Machine-learning estimates, not calculations

Within ML-HSE06, the F_O substitutional defect with Be on the Hf sublattice as its nearest neighbour in monoclinic HfO2 (P21/c) (remark: shallow levels aren't counted) is found to have a thermodynamic charge transition level (+1/-1) from the valence band of 1.13 eV. The Y_La-V_O pair in rhombohedral LaAlO3 (R-3c) was studied in ML-HSE06 (remark: shallow levels aren't counted), where its E(+1/0) − E_VBM equals 3.93 eV. Within surrogate HSE06, K on In's site next to interstitial K in zinc-blende InP (remark: shallow levels aren't counted) is found to have a +1/0 level, VBM-referenced of 0.21 eV. Within ML-estimated HSE06, the Se_O-Na_i pair in quartz-type GeO2 (remark: shallow levels aren't counted) is found to have a transition level above valence band (+3/+2) of 0.34 eV. A complex of a single Cl interstitial and a single N atom replacing O at nearest-neighbour separation in β-Ga2O3 (C2/m) was studied in ML-estimated HSE06 (remark: shallow levels aren't counted), where its thermodynamic 0/-1 level above the valence band equals 3.78 eV. Within ML-predicted HSE06, substitutional In on the Zr sublattice next to Te substituting for O in monoclinic ZrO2 (P21/c) (remark: shallow levels aren't counted) is found to have a +1/-1 level relative to the VBM of 2.13 eV. Within ML-predicted HSE06, a nearest-neighbor pair of substitutional Be on the Sn sublattice and B replacing a Sn atom in rutile SnO2 (remark: shallow levels aren't counted) is found to have a -2/-3 level, VBM-referenced of 2.21 eV. Within ML-estimated HSE06, the Mg_Si-Mn_i complex in 4H-SiC (P63mc) (remark: shallow levels aren't counted) is found to have a transition level above valence band (0/-1) of 1.97 eV. Within surrogate HSE06, the Ag_Cd-Na_Cd pair in zinc-blende CdTe (F-43m) (remark: shallow levels aren't counted) is found to have a ε(-1/-2) referenced to the valence band edge of 0.51 eV. As on Ga's site next to interstitial Cr in zinc-blende GaAs was studied in ML-estimated HSE06 (remark: shallow levels aren't counted), where its location of ε(+1/0) above the valence band edge equals 0.92 eV. The As_N-F_i pair in wurtzite GaN was studied in ML-estimated HSE06 (remark: shallow levels aren't counted), where its ε(+2/+1) referenced to the valence band edge equals 0.61 eV. Cl on O's site next to interstitial Li in A-La2O3 was studied in ML-HSE06 (remark: shallow levels aren't counted), where its ε(+4/+2) − E_V equals 0.43 eV.